| Formula | Symmetry | System | Functional | Result |
|---|---|---|---|---|
| rubidium zinc phosphide Rb4ZnP2 | P-1 | - | ML-r2SCAN+rVV10 and r2SCAN | E_bind of the hole polaron 86 meV |
| intermetallic Sc5RhIn4 | P4/mmm | - | ML-DFT-r2SCAN | elastic stiffness constant C13 67 GPa |
| strontium zinc oxide SrZn3O4 | Pmn2_1 | - | ML-DFT-r2SCAN | longitudinal piezoelectric e constant maximised over direction 1.39 C m⁻² |
| strontium lead manganese oxide SrPbMnO6 | P312 | - | ML-r2SCAN+U and PBEsol+U | longitudinal piezoelectric e constant maximised over direction 0.21 C m⁻² |
| ZnAl2GeN4 | I-42m | interstitial H | ML-r2SCAN, against HSE06's band edges | deepest defect level measured from the nearest band edge 0.95 eV |
| strontium aluminum tantalum oxide SrAlTaO6 | P312 | - | ML-r2SCAN+U and PBEsol+U | max. coupling kt² 0.59 % |
| Cu2CdTe3O8F2 | P2/c | - | ML-r2SCAN+rVV10 | spacing between the uppermost valence band and the next one of like spin 0.003 eV |
| Ca4OF6 | P4_2/nmc | - | ML-DFT-r2SCAN | lattice vibrational free energy at 200 K 36.9 meV per atom |